Crystal & Symmetry & System & Functional & ΔE$_{f}$ [eV] \\
\hline
NbRh$_{3}$ & Pm-3m & $\mathrm{V_{Nb}}$ (q = 0), Nb-rich & ML-DFT (r2SCAN) & 4.38 \\